## monoclinic Ti6CSe2 [C2/m]
ML-r2SCAN results
interband ε2 (1.25 eV): 31.5

## Ba6Si2O9S [Fm-3m]
ML-HSE06 results
birefringence: 0.000

## monoclinic NiBa2AsN [P21/m]
ML-r2SCAN results
highest plasma frequency: 4.21 eV

## LaZrSnC [P63mc]
ML-r2SCAN results
longitudinal sound speed: 4.90 km/s

## orthorhombic AlPdW [Pbam]
ML-r2SCAN results
interband ε2 (1 eV): 31.8

## monoclinic Ti2PbF10 [C2/c]
ML-r2SCAN results
elastic constant (C13): 25 GPa

## Ce2MgPt3O4 [R-3m]
ML-r2SCAN results
lowest plasmon: 11.7 eV

## triclinic Al2BeCaSi2N6 [P1]
ML-r2SCAN0 results
density: 3.26 g/cm³

## LaYSiAu [Cmcm]
ML-r2SCAN results
daylight through a 10 nm film: 29.7 %

## orthorhombic Sn4MgSr2Si3 [Pmmm]
ML-r2SCAN results
highest plasma frequency: 5.98 eV

## orthorhombic Al5AuSr6 [Cmmm]
ML-r2SCAN results
resistivity times mean free path: 19.2 ×10⁻¹⁶ Ω m²

## SrFe2Cu2 [I4/mmm]
ML-r2SCAN results
vibrational free energy (100 K): 22.5 meV/atom